# Output of a DFT surrogate for real and hypothetical materials (not calculations)

compound	functional	remark	n-type SBH [eV]
Ga(010)/GaTe monolayer junction	ML-r²SCAN+rVV10 with HSE06 band edges	this method failed a lab check	0.7
IrO2(110)/Bi2Se3 monolayer junction	ML-r²SCAN+rVV10 with HSE06 band edges	this method failed a lab check	-0.2
AuAl2(111)/WSi2N4 monolayer junction	ML-r²SCAN+rVV10 with HSE06 band edges	this method failed a lab check	1.0
Cu(100)/SnS2 monolayer junction	ML-r²SCAN+rVV10 with HSE06 band edges	this method failed a lab check	0.5